Within an ML model of a learned potential, amorphous La51Y40Ta9 oxide is found to have a density (d) of 5.73 g/cc.
Within an ML model of a learned potential, amorphous As86Y14 oxide is found to have a density (d) of 3.74 g/cc.
amorphous Ge29S20Se51 was studied in an ML model of a learned potential, where its density (d) equals 3.47 g/cc.
Within an ML model of a learned potential, melt-quenched amorphous Si22.3Al11.2Sr2.5O64 is found to have a density (d) of 2.50 g/cc.
Within an ML model of a learned potential, melt-quenched amorphous GeAsS (atomic ratio Ge:As:S = 14:21:65) is found to have a density (d) of 2.67 g/cc.
amorphous Sb95Rh5 oxynitride with 6% N was studied in an ML model of a learned potential, where its density (d) equals 4.77 g/cc.
melt-quenched amorphous GeSiTeSe (atomic ratio Ge:Si:Te:Se = 30:3:55:12) was studied in an ML model of a learned potential, where its density (d) equals 5.01 g/cc.
Within an ML model of a learned potential, melt-quenched amorphous GeSiTeS (atomic ratio Ge:Si:Te:S = 5:29:34:32) is found to have a density (d) of 3.10 g/cc.
Within an ML model of a learned potential, melt-quenched amorphous Si28.8Al5.5O65.8 is found to have a density (d) of 2.24 g/cc.
Within an ML model of a learned potential, melt-quenched amorphous Al–Mg–O–N (24.8 at.% Al, 22 at.% Mg, 40.9 at.% O and 12.2 at.% N) is found to have a density (d) of 2.88 g/cc.
Within an ML model of a learned potential, melt-quenched amorphous Si–Ti–Mg–O–N (29.8 at.% Si, 3.9 at.% Ti, 1.4 at.% Mg, 57.1 at.% O and 7.8 at.% N) is found to have a density (d) of 2.41 g/cc.
Within an ML model of a learned potential, melt-quenched amorphous Sr19.4Si17.7Al3.2O59.7 is found to have a density (d) of 3.54 g/cc.
Within an ML model of a learned potential, melt-quenched amorphous SbSeS (atomic ratio Sb:Se:S = 21:66:13) is found to have a density (d) of 4.55 g/cc.
melt-quenched amorphous SiSbTeSe (atomic ratio Si:Sb:Te:Se = 26:22:46:6) was studied in an ML model of a learned potential, where its density (d) equals 4.69 g/cc.
melt-quenched amorphous GeAsTeSe (atomic ratio Ge:As:Te:Se = 4:29:38:29) was studied in an ML model of a learned potential, where its density (d) equals 4.89 g/cc.
melt-quenched amorphous GaSiAsTeSe (atomic ratio Ga:Si:As:Te:Se = 15:6:13:31:35) was studied in an ML model of a learned potential, where its density (d) equals 4.69 g/cc.